Surrogate-model predictions for real and hypothetical materials (not simulated directly):

When the β-Ga0.5Al1.5O3/β-Ga0.75Al1.25O3 heterojunction grown on β-Al0.25Ga1.75O3(001) is calculated with an ML model of a dielectric-dependent hybrid + SOC (remark: this method failed a lab check), the electron barrier from the first layer into the second is -0.18 eV.